A fitted model's guesses for materials that may not exist (not first-principles results).

Calculations on the point defect C_P in InCdPSe in #160 with ML-r²SCAN+rVV10 with HSE06 band edges (remark: further charges may be stable) yield a (0/1−) thermodynamic transition level above the valence band edge of 0.03 eV.
Calculations on the point defect Li_Zn in kesterite ZnCu2GeTe4 with ML-r²SCAN+rVV10 with HSE06 band edges (remark: further charges may be stable) yield a (0/1−) thermodynamic transition level above the valence band edge of 0.02 eV.
Calculations on the point defect v_V in V2Cu6SeS7 in #160 with ML-r²SCAN+rVV10 with HSE06 band edges (remark: further charges may be stable) yield a (0/1−) thermodynamic transition level above the valence band edge of 0.93 eV.
Calculations on F on O's site in SrO2 in Pnma with ML-DD-RSH-CAM (remark: further charges may be stable) yield a (0/1−) thermodynamic transition level above the valence band edge of 2.80 eV.